Machine-learning estimates, not calculations

compound, method, remark, work of separation [J/m²]
InAs (110)/CaF2 (110) interface, ML-predicted r2SCAN+rVV10, -, 0.3
P-6m2 WN(10-10) on P-4m2 AlInAs2(112) [zincblende (110)], ML-predicted r2SCAN+rVV10, this method failed a lab check: work of separation, 0.7